Estimated by a model fitted to DFT

ML-r²SCAN+rVV10 run on Fd-3m PrPt2(110) on Fm-3m LaMg3(110) finished: work of separation = 2.93 J m⁻²
ML-r²SCAN+rVV10 run on Fm-3m SnF₃ (100)/P4/nmm LaOBr (001) junction finished: work of separation = 0.41 J m⁻²
ML-r²SCAN+rVV10 run on Fm-3m Rh (110)/P6₃mc ZnO (11-20) junction (remark: this method failed a lab check: work of separation) finished: work of separation = 1.92 J m⁻²
ML-r²SCAN+rVV10 run on P6/mmm LaGa2(10-12) on F-43m InP(100) (remark: this method failed a lab check: work of separation) finished: work of separation = 2.26 J m⁻²
ML-r²SCAN+rVV10 run on I4/mcm Hf₂Si (001)/I4₁/amd WB (001) junction finished: work of separation = 4.72 J m⁻²
ML-r²SCAN+rVV10 run on I4/mmm TaNi2(001) on P63/mmc NiSb(10-11) finished: work of separation = 3.51 J m⁻²
ML-r²SCAN+rVV10 run on I4₁md NbAs (103)/I4/mcm Ir₃Si (001) junction finished: work of separation = 3.55 J m⁻²
ML-r²SCAN+rVV10 run on Pm-3m BaMoO₃ (111)/P6₃/mmc C (0001) junction finished: work of separation = 1.38 J m⁻²
ML-r²SCAN+rVV10 run on P63/mmc AlTi4N3(0001) on P21/c Sr2B2O5(101) (remark: this method failed a lab check: work of separation) finished: work of separation = 0.62 J m⁻²
ML-r²SCAN+rVV10 run on I4/mcm Fe₂B (101)/P2₁/m TaS₃ (10-1) junction finished: work of separation = 1.45 J m⁻²
ML-r²SCAN+rVV10 run on C2/m Nb₆C₅ (110)/F-43m InSb (110) junction (remark: this method failed a lab check: work of separation) finished: work of separation = 1.78 J m⁻²
ML-r²SCAN+rVV10 run on I4/m Nb4N5(100) on P6/mmm SrPd5(10-10) finished: work of separation = 2.6 J m⁻²
ML-r²SCAN+rVV10 run on R-3m Ti₅Al₂C₃ (0001)/Fm-3m ScSb (100) junction finished: work of separation = 2.71 J m⁻²
ML-r²SCAN+rVV10 run on I-42d AgGaS2(101) on P42/mnm FeGa3(101) finished: work of separation = 1.36 J m⁻²
ML-r²SCAN+rVV10 run on F-43m SiC (110)/R-3c LaAlO₃ (10-14) junction finished: work of separation = 3.22 J m⁻²
ML-r²SCAN+rVV10 run on I4/mmm K₂MgH₄ (001)/Fd-3m Si (100) junction finished: work of separation = 1.12 J m⁻²
ML-r²SCAN+rVV10 run on Cmcm TiSi₂ (010)/P6/mmm HfB₂ (11-20) junction finished: work of separation = 3.98 J m⁻²
ML-r²SCAN+rVV10 run on C2/m TaSb₂ (10-1)/Pmmn Cu₃Al (100) junction finished: work of separation = 1.47 J m⁻²
ML-r²SCAN+rVV10 run on SrHfO₃ (001) (orthorhombic perovskite structure)/Ca (111) interface (remark: this method failed a lab check: a work of adhesion's change between two substrates) finished: work of separation = 1.39 J m⁻²
ML-r²SCAN+rVV10 run on F-43m AlSb (110)/Imma SiB₃ (100) junction finished: work of separation = 2.29 J m⁻²
ML-r²SCAN+rVV10 run on I4/mmm WSi₂ (101)/Imma BaAg₂ (112) junction finished: work of separation = 2.09 J m⁻²
ML-r²SCAN+rVV10 run on Co(0001) on LiCl(001) (rock salt structure) (remark: this method failed a lab check: a work of adhesion's change between two substrates) finished: work of separation = 0.4 J m⁻²
ML-r²SCAN+rVV10 run on Pm-3m Ba3SnO(110) on P63mc GaN(11-20) (remark: this method failed a lab check: work of separation) finished: work of separation = 1.09 J m⁻²
ML-r²SCAN+rVV10 run on P6₃/mmc Ta₂GaC (0001)/I4/mmm TiAl₃ (112) junction finished: work of separation = 4.25 J m⁻²
ML-r²SCAN+rVV10 run on P2₁2₁2₁ Ag₂SiO₃ (001)/Pnma PbBi₂S₄ (001) junction finished: work of separation = 1.06 J m⁻²
ML-r²SCAN+rVV10 run on Fm-3m Co₂FeSi (111)/C2/m Ni₃Sn₄ (100) junction finished: work of separation = 3.99 J m⁻²
ML-r²SCAN+rVV10 run on Im-3m Cr (110)/Fm-3m Rh₂P (100) junction finished: work of separation = 5.22 J m⁻²
ML-r²SCAN+rVV10 run on P6/mmm BaAg₅ (0001)/Fd-3m ZnAl₂O₄ (111) junction (remark: this method failed a lab check: work of separation) finished: work of separation = 2.47 J m⁻²
ML-r²SCAN+rVV10 run on Fd-3m LaPt2(111) on Cmce KO(111) (remark: this method failed a lab check: work of separation) finished: work of separation = 0.97 J m⁻²
ML-r²SCAN+rVV10 run on I23 Bi₁₂SiO₂₀ (110)/Pmc2₁ ScAlN₂ (110) [wurtzite (10-10)] junction finished: work of separation = 2.23 J m⁻²
ML-r²SCAN+rVV10 run on Pm-3m HoTl (110)/I4₁/amd NbBO₄ (110) junction (remark: this method failed a lab check: work of separation) finished: work of separation = 1.8 J m⁻²
ML-r²SCAN+rVV10 run on P63/mmc PtSn(10-10) on Pnma Ir2Si(001) finished: work of separation = 2.86 J m⁻²